Surrogate-model predictions

Within ML-estimated r2SCAN+rVV10, P4/mmm CuAu(101) on P42/mnm MgH2(110) (remark: this method failed a lab check: work of separation) is found to have a work of separation of 1.14 J/m². Ta₂GaC(0001) [P6₃/mmc] on YGa₂(101̄1) [P6/mmm] was studied in ML-estimated r2SCAN+rVV10, where its work of separation equals 3.62 J/m². PdHg(101) [P4/mmm] on HfSi₂(001) [Cmcm] was studied in ML-estimated r2SCAN+rVV10, where its work of separation equals 2.37 J/m². Pnma Ru2Si(001) on Fm-3m LiF(100) was studied in ML-estimated r2SCAN+rVV10 (remark: this method failed a lab check: work of separation), where its work of separation equals 0.3 J/m². Within ML-estimated r2SCAN+rVV10, the B-terminated VB₂(0001)–Ce(001) interface (remark: this method has passed no lab check, and failed one on pairs that react) is found to have a work of separation of 4.4 J/m². Pm-3m LuMg(110) on Immm V3B4(001) was studied in ML-estimated r2SCAN+rVV10, where its work of separation equals 3.48 J/m². the BeO(112̄0)–Ca(111) interface was studied in ML-estimated r2SCAN+rVV10 (remark: this method failed a lab check: a work of adhesion's change between two substrates), where its work of separation equals 0.58 J/m². Within ML-estimated r2SCAN+rVV10, AgGaSe₂(101) [I4̄2d] on BP(110) [F4̄3m] is found to have a work of separation of 0.77 J/m².